# Machine-learning estimates for materials that may not exist

Calculations on the Al0.6875Ga0.3125P0.875Sb0.125–GaP heterointerface on Al0.8125Ga0.1875P(110) with ML-HSE06 with spin–orbit coupling (remark: this method failed a lab check) yield a valence band discontinuity ΔEv (positive if higher in Al0.6875Ga0.3125P0.875Sb0.125) of 0.13 eV.
With ML-HSE06, we obtain for N_i in triclinic C16H11N4O3Re (space group P-1) (remark: further charges may be stable) a (+1/0) donor level above the valence band of 0.72 eV.
Calculations on InP/GaAs0.3125Sb0.6875 on GaSb(001) with ML-HSE06 with spin–orbit coupling (remark: this method failed a lab check) yield a valence band discontinuity ΔEv (positive if higher in InP) of -0.75 eV.
Calculations on Li2CrVO4 (space group C2/m) with ML-r2SCAN+U yield a hole effective mass mp* of 4.4 m_0.
Calculations on monoclinic Tl3BiI4Br2 (space group C2) with ML-r2SCAN+rVV10 yield an electron effective mass m* of 0.50 m_0.
Calculations on the (001) surface plane of monoclinic AgCl2 (space group C2/m) (from the bulk band edges) with ML-HSE06 yield a VBM depth below vacuum of 7.64 eV.
With ML-r2SCAN+rVV10, we obtain for a-Zr–B–H (46 at.% Zr, 22 at.% B and 32 at.% H, mass density 2.007 g cm⁻³) (remark: a learned potential made the glass) a formation energy of -0.43 eV/atom.
Calculations on a-SnZnSiOx (Sn:Zn:Si = 70:16:14) with ML-r2SCAN+rVV10 (remark: a learned potential made the glass) yield a mass density of 5.87 g/cm^3.